Within ML-r²SCAN+U, SrCuVO4(OH) in P212121 is found to have a mean linear thermal expansion at 300 K of 11.5 ppm/K.

Within ML-RPBE, the (110) surface of BiPtO4 in P2/m is found to have an adsorption energy of N by RPBE of 1.98 eV.

Within ML-r2SCAN, the (110) surface of HoAgZnAl in F-43m is found to have an adsorption energy of CO by r2SCAN of -1.51 eV.

BaGe2O5(100) in Cmce was studied in ML-r2SCAN, where its adsorption energy of Cl by r2SCAN equals 0.65 eV.